# A fitted model's guesses for known or invented materials

With an ML model of a dielectric-dependent hybrid+SOC, we obtain for the interface of β-Al0.75In0.5Ga0.75O3 with β-Ga2O3, pseudomorphic on β-Al1.5In0.25Ga0.25O3(001) (remark: this method failed a lab check) a conduction band offset ΔEc (positive if lower in the first layer) of 0.0 eV.
Calculations on Ba3Sr3Hf2RePt3 (I-4m2) with ML-r2SCAN meta-GGA yield a ρ(300 K) of 79 uOhm cm.
Calculations on amorphous Te68Se27Sn5 with ML-r2SCAN+rVV10 (remark: a learned potential made the glass) yield an energy of formation of 0.1 eV atom⁻¹.
With ML-r2SCAN, quasi-harmonic to first order, we obtain for TiMn2GaC2 (P63/mmc) a direction-averaged linear expansion coefficient αL(300 K) computed with the r2SCAN functional of 9 ppm/K.